Rough figures, taken from calculations and perturbed at random.

System: the R-3m RbErO₂(0001)/6H SiC(0001)B heterointerface (remark: 4f levels left out); functional: approximate r²SCAN+rVV10 with HSE06 band edges; valence band offset ΔEv (positive if lower in SiC): -0.52 eV.
Approximate r²SCAN+rVV10 with HSE06 band edges predicts the valence band offset ΔEv (positive if lower in CoCr₂O₄) for the Fm-3m GeTe(100)/Fd-3m CoCr₂O₄(100) heterointerface to be 2.0 eV.
The approximate r²SCAN+rVV10 with HSE06 band edges data give the valence band offset ΔEv (positive if lower in MgO) for the F-43m ZrCoBi(110)/Fm-3m MgO(100) heterointerface as 3.34 eV.
Note that the approximate r²SCAN+rVV10 with HSE06 band edges valence band offset ΔEv (positive if lower in AgAlSe₂) for the C2/m AlWO₄(20-1)/I-42d AgAlSe₂(101) heterointerface is about -1.82 eV.
Within approximate r²SCAN+rVV10 with HSE06 band edges, the valence band offset ΔEv (positive if lower in MgGeP₂) for the P4mm BaTiO₃(100)/I-42d MgGeP₂(001) heterointerface comes to about -3.2 eV.
The approximate r²SCAN+rVV10 with HSE06 band edges result for the valence band offset ΔEv (positive if lower in HfS₂) of Fm-3m NaF(100) on P-3m1 HfS2(0001) is -1.5 eV.
